Estimates, from a fitted model

# ML-estimated static permittivity; ML-estimated band gap energy [eV]; ML-estimated average atomic volume [Å³]; ML-estimated bulk modulus K [GPa]
LiCd$_2$Ga$_3$SO$_{10}$ | 9.8 4.4 12.30 90
Sr2PtO4 | 11.6 1.8 14.01 130
orthorhombic SmTiSbO$_6$ (Pnma, #62) | 22.4 3.3 12.81 150
Tb3PO7 (Fm-3m) | 13.9 5.7 12.86 150
K$_4$BAs$_3$Cd | 10.6 1.5 30.9 19
SnCl$_{1.2}$Br$_{0.8}$ | 28.2 3.6 28.1 25
Ba$_3$Cu$_3$P$_4$O$_{16}$ | 8.2 2.8 13.85 59
Zn$_{0.6}$Co$_{0.4}$S | 10.0 2.1 18.87 69
Cs2SiBr6 | 6.0 3.7 34.7 11
Ba$_2$MnSn$_2$S$_7$ | 11.4 2.4 27.4 36
KHg$_3$I$_7$ | 12.4 2.5 40.9 13
Ca3MgS4 | 10.6 4.3 21.8 64
CeBiO$_3$ | 33.9 2.0 15.99 90
Se$_3$SnO$_8$ | 12.0 4.4 14.60 28
Li4.72Ga0.28TeO6 | 10.4 4.7 9.16 90
Li9Ta3Zn2O14 | 17.2 4.6 9.58 110
Sr$_3$MoO$_5$Cl$_2$ | 8.5 3.8 18.42 48
BeAlSiO$_5$Na$_{0.1}$H$_{0.9}$ | 6.6 8.1 8.74 150
Ba$_5$Nb$_3$SbO$_{15}$ | 28.3 3.7 14.48 110
BaLiVO$_4$ | 10.7 3.6 14.53 58
TiSi$_2$S$_6$ | 13.5 1.5 22.5 20
Al$_3$Ba$_4$HoO$_{10}$ | 13.8 5.6 15.93 100
Sc$_2$CoMnO$_6$ | 17.9 1.6 10.26 190
KBiNO$_3$F$_3$ | 11.5 3.9 14.76 30
Zn0.1Co2.9O4 (Fd-3m) | 10.6 1.7 9.38 230
KGaCr$_2$O$_8$ | 7.3 2.3 14.85 32
Ba3MnNb2S9 | 31.2 1.4 23.7 57
Ca4YbLa3O10 | 23.0 4.1 15.06 110
KNdTa$_2$Te$_7$ | 22.6 0.28 31.5 28
Ba$_{1.94}$Ce$_{0.018}$HoNbPb$_{0.06}$O$_{6.04}$ | 46.2 3.6 15.07 150
orthorhombic Sr$_4$BiSbO$_8$ (Cmmm, #65) | 23.4 2.9 15.61 110
GdH5Te2O8 | 9.9 4.5 11.85 39